compound & symmetry & case & functional & remark & result \\
\hline
ordered Zr$_{0.5}$Hf$_{0.5}$Os & Fm$\bar{3}$m, cubic & (110) slab & ML-r2SCAN+rVV10 & - & work function 4.5 eV \\
Cd4TeSeS2 & I-42m & Li on Cd's site, in the growth that favours it most & ML-r2SCAN+rVV10 with HSE06 band edges & further charges may be stable & formation energy with Fermi level in mid gap 0.5 eV \\
amorphous Al$_2$O$_3$ with a crystalline Pd overlayer, with 7 O/nm² at the interface & - & - & ML-DFT (r2SCAN) & a learned potential made the glass; this method failed a lab check & effective work function 6.5 eV \\
amorphous In77W16Zn7 oxide & - & - & ML-r2SCAN+rVV10 & a learned potential made the glass & density 6.9 g/cm³ \\
melt-quenched amorphous (TiO$_2$)$_{0.606}$(HfO$_2$)$_{0.33}$(Y$_2$O$_3$)$_{0.064}$ & - & - & ML-DFT (r2SCAN) & a learned potential made the glass & static dielectric constant 25 \\
lead metagermanate (PbGeO$_3$) & I4/m, tetragonal & neutral Ge vacancy, in the germanium-rich limit & ML-DFT (r2SCAN) & - & formation energy 7.7 eV \\
Eu contact to Ga$_2$AsSb(110) & - & - & ML-DFT (r2SCAN) & - & interface energy -2.9 J/m² \\
amorphous B54Si29Ca17 oxide & - & - & ML-DFT (r2SCAN) & a learned potential made the glass & static dielectric constant 5.4 \\
ordered MgTe$_{0.75}$Se$_{0.25}$ & Pmn2$_1$, orthorhombic & neutral Mg vacancy, in the magnesium-rich limit & ML-r2SCAN+rVV10 & - & formation energy 4.5 eV \\
Zn(0001)/single-layer MoSe$_2$ junction & - & - & ML-r2SCAN+rVV10 with HSE06 band edges & this method failed a lab check & electron barrier 0.6 eV \\
michenerite (BiPdTe) & - & (210) slab & ML-RPBE & - & surface energy 0.3 J/m2 \\
ScZnIn5 & P4/mmm & - & ML-DFT (r2SCAN) & - & phonon-limited resistivity at 300 K 23 μΩ cm \\
CrRb$_2$F$_5$ & Pnma, orthorhombic & - & ML-r2SCAN+U+rVV10 & - & mean electron effective mass 9 m_e \\
RuGa contact to GaN(0001) & - & - & ML-r2SCAN with HSE06 band edges & this method failed a lab check & electron barrier 1.0 eV \\
Yb$_2$RaSe$_4$ & Cmcm, orthorhombic & - & ML-PBE0 & - & estimated band gap 1.7 eV \\
melt-quenched amorphous (HfO$_2$)$_{0.615}$(ZrO$_2$)$_{0.286}$(Al$_2$O$_3$)$_{0.06}$(La$_2$O$_3$)$_{0.038}$ & - & - & ML-r2SCAN+rVV10 & a learned potential made the glass & Young's modulus 139 GPa \\
C$_{13}$H$_9$BrN$_2$O$_2$ & P2$_1$, monoclinic & - & ML-r2SCAN+rVV10 & - & mean electron effective mass 7 m_e \\
BiCrGeO5 & C2/c & (100) surface & ML-r2SCAN+U+rVV10 & - & ionization energy 5.5 eV \\
interface of Ga$_{0.8125}$In$_{0.1875}$As with Mg$_{0.6875}$Cd$_{0.3125}$Se, (001) orientation, at the in-plane lattice constant of InP & - & - & ML-HSE06 with spin–orbit coupling & this method failed a lab check & electron barrier from the first layer into the second 0.5 eV \\
rhombohedral NaNO$_3$(10$\bar{1}$1) on a scheelite-type SrZnF$_4$(001) substrate & - & - & ML-r2SCAN+rVV10 with HSE06 band edges & - & valence offset (film less substrate) 1.9 eV \\
orthorhombic Zr$_3$AlN(001)/cubic Ir(111) interface & - & - & ML-r2SCAN+rVV10 & this method failed a lab check & work of separation 5.0 J/m² \\
amorphous Ti52Al37Ge11 oxide & - & - & ML-r2SCAN+rVV10 & a learned potential made the glass & formation energy -3.1 eV/atom \\
tin (Sn) & Fd$\bar{3}$m, cubic & dilute-limit Cu incorporation & ML-DFT (r2SCAN) & - & heat of solution from its element 1.3 eV \\
Sr3ZrAl4Sb2 & I4mm & - & ML-DFT (r2SCAN) & - & shear modulus 28 GPa \\
La4NiSn8 & Pmm2 & (001) surface & ML-DFT (r2SCAN) & - & work function 3.7 eV \\
orthorhombic Sr$_3$P$_4$(110) on a cubic GaSb(100) substrate, coincidence cell 2 & - & - & ML-r2SCAN+rVV10 with HSE06 band edges & - & valence offset (film less substrate) -0.9 eV \\
CaNiSiO4 & Pnma & - & ML-r2SCAN+U & without LO-TO splitting & highest zone-center phonon frequency 990 cm-1 \\
K2NiO2 & I4/mmm & - & ML-r2SCAN+U+rVV10 and HSE06 & - & electronic permittivity 2.8 \\
ZrH contact to AlGaN$_2$(0001) & - & - & ML-r2SCAN with HSE06 band edges & this method failed a lab check & electron barrier 1.0 eV \\
HgCd$_2$Zn$_9$Te$_{12}$ & P3$_1$, trigonal & evaluated at temperature T = 300 K & ML-r2SCAN+rVV10 & - & isotopically pure lattice thermal conductivity 2.7 W/(m K) \\
Y$_2$VO$_8$P & Cc, monoclinic & - & ML-DFT (r2SCAN) & - & electronic permittivity 3.7 \\
Ga5As3S3 & Pmm2 & Hf on S's site & ML-hybrid DFT (HSE06) & further charges may be stable & transition level above valence band (0/-1) 1.3 eV \\